* La2Pb2O7 (Fd-3m): ML-HSE06, on the structure from r2SCAN electronic permittivity in HSE06 4.7
* Dy6NpO12 (R-3): ML-HSE06 electronic permittivity 3.9
* Cs3La2AuS4 (P21/m): ML-r2SCAN electronic permittivity 5.2
* Zn2GeO4 (zinc orthogermanate) (Pnma): ML-HSE06 electronic permittivity 3.1
* ilmenite-type NaMgCl3: ML-r2SCAN electronic permittivity 2.6
* SnSrS2 (C2/c): ML-r2SCAN and r2SCAN+rVV10 electronic permittivity 7.2
* Sc(O2)(PO4) (P21/c): ML-HSE06 electronic permittivity 2.5
* TbCe3Se4O12F4 (P3m1): ML-r2SCAN electronic permittivity 3.5
* MgIn2SiP4 (I-42m): ML-r2SCAN electronic permittivity by r2SCAN 9
* ScIrO4 (C2/c): ML-HSE06 electronic permittivity 9
* NiV2O6 (nickel(II) metavanadate) (Pmc21): ML-r2SCAN+U and HSE06 electronic permittivity 5.3
* Na2PtO2 (Immm): ML-r2SCAN electronic permittivity by r2SCAN 4.3
* KPt2N5O9 (C2/c): ML-r2SCAN and r2SCAN+rVV10 electronic permittivity 3.6
* BeMnPaO5 (C2/c): ML-HSE06 electronic permittivity 4.5
* LaScGeSe5 (Cc): ML-HSE06 electronic permittivity 7.6
* Zr3O5(O2) (P21/m): ML-HSE06 electronic permittivity 4.3
* GeSn2S6 (C2/c): ML-HSE06 electronic permittivity 5.3
* Rb18Ce2P10Pd3S40 (P-1): ML-r2SCAN electronic permittivity by r2SCAN 4.0
* Ag2HgThSe3S (Cm): ML-r2SCAN electronic permittivity by r2SCAN 8
* langbeinite sulfate of potash magnesia: ML-r2SCAN and HSE06 electronic permittivity 2.3
* AlNbO4 (aluminum orthoniobate) (P2/c): ML-r2SCANh electronic permittivity 4.4
* Cs2SiSb2 (Ibam): ML-HSE06 electronic permittivity 6.0
* ScInS3 (P-1): ML-r2SCAN electronic permittivity by r2SCAN 6.4
* GdCdGaTiO6 (Pc): ML-r2SCANh electronic permittivity 4.9
* In2CrF9 (P-3m1): ML-r2SCAN+U and HSE06 electronic permittivity 2.1
* K2V6Co2F19 (P4mm): ML-HSE06 electronic permittivity 2.5
* AcLaAg2F8 (P4/mmm): ML-r2SCAN electronic permittivity 2.6
* AgNiBr2 (I-42d): ML-r2SCAN electronic permittivity by r2SCAN 5.1
* CoGeTeO6 (P-421m): ML-HSE06 electronic permittivity 4.2
* Hg4BeSe5 (I-4): ML-r2SCAN and r2SCAN+rVV10 electronic permittivity 11
* C7H10O5 (P1): ML-r2SCAN electronic permittivity by r2SCAN 2.4
* Zn5Ga6O14 (P3): ML-HSE06 electronic permittivity 3.6